| crystal | space group | case | theory | remark | result |
|---|---|---|---|---|---|
| Cu₅(BO₃)Se | Pnma, orthorhombic | - | ML-r2SCAN+rVV10 shifted to the HSE06 gap | - | refractive index in the long-wavelength limit 2.63 |
| Bi₂Se₃O₈ | P4₁2₁2, tetragonal | - | ML-r2SCAN | - | refractive index 2.11 |
| BaVGa₃I₁₂ | P6̄m2, hexagonal | - | ML-r2SCAN with spin–orbit coupling | - | spin-splitting coefficient αVB 0.0937 eV Å |
| ScCu₂Ir | R3̄m, rhombohedral | - | ML-r2SCAN | - | spectral width of the hyperbolic regime 0.000 eV |
| RbPt₂S₃ | R3̄m, rhombohedral | H interstitial (Hᵢ), in the growth that favours it most | ML-r2SCAN with HSE06 band edges | further charges may be stable | formation energy E_f of the defect with charge 0 for a Fermi level at the top of the valence band 1.65 eV |
| Cd₃AsSe₄Br | P6₃mc, hexagonal | - | ML-r2SCAN+rVV10 and r2SCAN | - | max. longitudinal piezo voltage constant g 57 mV m/N |
| NaAlSi4O10 | P2/c | - | ML-r2SCAN | - | stiffness matrix element C44 36.2 GPa |
| Ta3Te | R-3c | neutral Te vacancy, Te-rich | ML-r2SCAN | - | defect formation energy without geometry optimisation 2.70 eV |
| Y6AlTe3S2 | C2/m | - | ML-r2SCAN | - | luminous transmittance T_lum for a 10 nm thin film 48.8 % |
| Pd₂MnIn | Fm3̄m, cubic | - | ML-r2SCAN | - | Fermi-level density of states 0.413 per eV per atom |
| BiCoV₂O₈ | P3̄m1, trigonal | - | ML-r2SCAN with spin–orbit coupling | - | conduction band spin-splitting energy 0.0 meV |
| Sm2NiMoO6 | P21/c | - | ML-r2SCAN+U | 4f levels left out | estimated minimum direct band gap 1.32 eV |